# Neural-network predictions (not first-principles results)

SrSn₀.₅Ti₀.₅O₃/KNbO₃ heterojunction on YScO₃(001) / an ML model of a dielectric-dependent hybrid + spin-orbit coupling (remark: this method failed a lab check) / electron barrier from the first layer into the second: -1.99 eV
SrZrO₃/KTaO₃ heterojunction on CaSnO₃(001) / an ML model of a dielectric-dependent hybrid + spin-orbit coupling (remark: this method failed a lab check) / electron barrier from the first layer into the second: -1.84 eV
β-(Al₀.₇₅In₀.₂₅)₂O₃/β-(In₀.₁₂₅Ga₀.₈₇₅)₂O₃ heterojunction on β-Ga₂O₃(001) / an ML model of a dielectric-dependent hybrid + spin-orbit coupling (remark: this method failed a lab check) / electron barrier from the first layer into the second: -0.95 eV
SrSn₀.₂₅Ti₀.₇₅O₃/YAlO₃ heterojunction on YAl₀.₂₅Lu₀.₇₅O₃(001) / an ML model of a dielectric-dependent hybrid + spin-orbit coupling (remark: this method failed a lab check) / electron barrier from the first layer into the second: 2.98 eV
CaTiO3/NaTa0.5Nb0.5O3 on AgNbO3(001) / an ML model of a dielectric-dependent hybrid + spin-orbit coupling (remark: this method failed a lab check) / electron barrier from the first layer into the second: -0.25 eV
β-AlGaO₃/β-(Al₀.₇₅Ga₀.₂₅)₂O₃ heterojunction on β-Al₀.₅Ga₁.₅O₃(010) / an ML model of a dielectric-dependent hybrid + spin-orbit coupling (remark: this method failed a lab check) / electron barrier from the first layer into the second: 0.39 eV
Ba₀.₅Sr₀.₅HfO₃/BaZrO₃ heterojunction on SrTiO₃(001) / an ML model of a dielectric-dependent hybrid + spin-orbit coupling (remark: this method failed a lab check) / electron barrier from the first layer into the second: -0.72 eV
SrSnO₃/Ba₀.₅Pb₀.₅ZrO₃ heterojunction on BaSnO₃(001) / an ML model of a dielectric-dependent hybrid + spin-orbit coupling (remark: this method failed a lab check) / electron barrier from the first layer into the second: 1.43 eV
Ba₀.₅Pb₀.₅HfO₃/LaScO₃ heterojunction on LaAl₀.₂₅In₀.₇₅O₃(001) / an ML model of a dielectric-dependent hybrid + spin-orbit coupling (remark: this method failed a lab check) / electron barrier from the first layer into the second: 1.56 eV
SrSn0.75Ti0.25O3/KTaO3 on Ca0.5Pb0.5Zr0.5Hf0.5O3(001) / an ML model of a dielectric-dependent hybrid + spin-orbit coupling (remark: this method failed a lab check) / electron barrier from the first layer into the second: -1.14 eV
PbSnO3/BaSn0.25Ti0.75O3 on PbHfO3(001) / an ML model of a dielectric-dependent hybrid + spin-orbit coupling (remark: this method failed a lab check) / electron barrier from the first layer into the second: -0.14 eV
La₀.₅Bi₀.₅ScO₃/KTaO₃ heterojunction on La₀.₅Bi₀.₅InO₃(001) / an ML model of a dielectric-dependent hybrid + spin-orbit coupling (remark: this method failed a lab check) / electron barrier from the first layer into the second: -0.92 eV
SrZr₀.₂₅Ge₀.₇₅O₃/NaTaO₃ heterojunction on BaTiO₃(001) / an ML model of a dielectric-dependent hybrid + spin-orbit coupling (remark: this method failed a lab check) / electron barrier from the first layer into the second: -0.49 eV
LaScO3/BaSnO3 on BiGa0.75In0.25O3(001) / an ML model of a dielectric-dependent hybrid + spin-orbit coupling (remark: this method failed a lab check) / electron barrier from the first layer into the second: -3.24 eV
SrSnO3/Ba0.5Ca0.5SnO3 on SrZr0.5Hf0.5O3(001) / an ML model of a dielectric-dependent hybrid + spin-orbit coupling (remark: this method failed a lab check) / electron barrier from the first layer into the second: -0.36 eV
β-Al₀.₂₅In₀.₅Ga₁.₂₅O₃/β-(Al₀.₃₇₅Ga₀.₆₂₅)₂O₃ heterojunction on β-AlIn₀.₂₅Ga₀.₇₅O₃(001) / an ML model of a dielectric-dependent hybrid + spin-orbit coupling (remark: this method failed a lab check) / electron barrier from the first layer into the second: 0.86 eV
β-(Al₀.₇₅In₀.₂₅)₂O₃/β-Al₀.₅In₀.₅GaO₃ heterojunction on β-Al₁.₂₅Ga₀.₇₅O₃(010) / an ML model of a dielectric-dependent hybrid + spin-orbit coupling (remark: this method failed a lab check) / electron barrier from the first layer into the second: -0.96 eV
β-(Al₀.₂₅Ga₀.₇₅)₂O₃/β-(Al₀.₆₂₅Ga₀.₃₇₅)₂O₃ heterojunction on β-AlIn₀.₅Ga₀.₅O₃(010) / an ML model of a dielectric-dependent hybrid + spin-orbit coupling (remark: this method failed a lab check) / electron barrier from the first layer into the second: 0.79 eV
BaSnO₃/BaSnO₃ heterojunction on PrScO₃(001) / an ML model of a dielectric-dependent hybrid + spin-orbit coupling (remark: this method failed a lab check) / electron barrier from the first layer into the second: 0.00 eV
La₀.₅Bi₀.₅AlO₃/KTaO₃ heterojunction on NaTaO₃(001) / an ML model of a dielectric-dependent hybrid + spin-orbit coupling (remark: this method failed a lab check) / electron barrier from the first layer into the second: -0.87 eV
β-(In₀.₂₅Ga₀.₇₅)₂O₃/β-Al₀.₇₅In₀.₂₅GaO₃ heterojunction on β-In₀.₅Ga₁.₅O₃(001) / an ML model of a dielectric-dependent hybrid + spin-orbit coupling (remark: this method failed a lab check) / electron barrier from the first layer into the second: 0.61 eV
K₀.₅Ag₀.₅Ta₀.₇₅Nb₀.₂₅O₃/KTa₀.₂₅Nb₀.₇₅O₃ heterojunction on La₀.₅Y₀.₅ScO₃(001) / an ML model of a dielectric-dependent hybrid + spin-orbit coupling (remark: this method failed a lab check) / electron barrier from the first layer into the second: -0.41 eV
PbZrO₃/PbZr₀.₅Ti₀.₅O₃ heterojunction on PbSnO₃(001) / an ML model of a dielectric-dependent hybrid + spin-orbit coupling (remark: this method failed a lab check) / electron barrier from the first layer into the second: -0.26 eV
La₀.₅Bi₀.₅Lu₀.₅Y₀.₅O₃/BaZrO₃ heterojunction on KTaO₃(001) / an ML model of a dielectric-dependent hybrid + spin-orbit coupling (remark: this method failed a lab check) / electron barrier from the first layer into the second: -0.12 eV
β-(Al₀.₇₅In₀.₂₅)₂O₃/β-Al₁.₂₅In₀.₅Ga₀.₂₅O₃ heterojunction on β-AlInO₃(2̄01) / an ML model of a dielectric-dependent hybrid + spin-orbit coupling (remark: this method failed a lab check) / electron barrier from the first layer into the second: -0.34 eV
β-(Al₀.₃₇₅Ga₀.₆₂₅)₂O₃/β-(In₀.₁₂₅Ga₀.₈₇₅)₂O₃ heterojunction on β-Al₀.₂₅Ga₁.₇₅O₃(2̄01) / an ML model of a dielectric-dependent hybrid + spin-orbit coupling (remark: this method failed a lab check) / electron barrier from the first layer into the second: -0.66 eV
SrTiO3/La0.5Bi0.5InO3 on BaTiO3(001) / an ML model of a dielectric-dependent hybrid + spin-orbit coupling (remark: this method failed a lab check) / electron barrier from the first layer into the second: 1.11 eV
LaScO3/BaTiO3 on SrZr0.75Ge0.25O3(001) / an ML model of a dielectric-dependent hybrid + spin-orbit coupling (remark: this method failed a lab check) / electron barrier from the first layer into the second: -2.76 eV
PbSnO₃/KTa₀.₅Sb₀.₅O₃ heterojunction on LaGaO₃(001) / an ML model of a dielectric-dependent hybrid + spin-orbit coupling (remark: this method failed a lab check) / electron barrier from the first layer into the second: 1.18 eV
NaSbO3/PbSn0.5Ti0.5O3 on Sr0.5Pb0.5SnO3(001) / an ML model of a dielectric-dependent hybrid + spin-orbit coupling (remark: this method failed a lab check) / electron barrier from the first layer into the second: 1.77 eV
NaTaO₃/BiGaO₃ heterojunction on KTa₀.₂₅Nb₀.₇₅O₃(001) / an ML model of a dielectric-dependent hybrid + spin-orbit coupling (remark: this method failed a lab check) / electron barrier from the first layer into the second: 0.00 eV
β-AlIn₀.₂₅Ga₀.₇₅O₃/β-Al₀.₇₅In₀.₅Ga₀.₇₅O₃ heterojunction on β-Al₁.₅In₀.₅O₃(2̄01) / an ML model of a dielectric-dependent hybrid + spin-orbit coupling (remark: this method failed a lab check) / electron barrier from the first layer into the second: -0.39 eV